Output of a DFT surrogate (not simulated directly).

Formula, Space group, Method, Magnetisation μ_0M [T]
Y3Mg3Cu5TePd5, #1, ML-DFT (r2SCAN), 0.021